Values estimated by a neural network for materials that may not exist

ML-r²SCAN+U gives Cd₆CuO₈Zn (P4/mmm, tetragonal) a largest spin moment within a sphere of 0.71 μB.